Estimates from a network trained on simulations:

When CoAsO4 [I41md, no. 109] is calculated with ML-r²SCAN+U (remark: without LO-TO splitting), the highest-frequency Γ mode without LO–TO splitting is 858 cm^-1.
When CuZnScTe3 [C2/m, no. 12] is calculated with ML-DFT-r2SCAN, the m_e* is 0.58 m_0.
When N replacing O (NO) in Mg2ZrO4 [I4/mmm, no. 139] is calculated with ML-r²SCAN with HSE06 band edges (remark: further charges may be stable), the (−/0) thermodynamic transition level above the valence band edge is 1.66 eV.
We ran ML-HSE06 + spin-orbit coupling on the AlGaAs (Al content 6.25%)–InP heterointerface, pseudomorphic on GaAs0.0625P0.9375(110) (remark: this method failed a lab check) and found that its CBO (InP relative to Al0.0625Ga0.9375As) is -0.44 eV.
We ran ML-DFT-r2SCAN on AuInGa [P4/nmm] and found that its free-carrier plasma frequency is 7.33 eV.
When the (113) surface of Ba(N3)Cl [P21/m] is calculated with ML-DFT-r2SCAN, the ionization potential (IP) is 5.90 eV.
We ran ML-DFT-HSE06 on Sc5AsSe4 [I4/m, no. 87] and found that its predicted band-gap energy is 0.00 eV.
When the (11-20) surface of Fe5Al3 [P63/mcm] is calculated with ML-RPBE, the RPBE adsorption energy of C is 1.87 eV.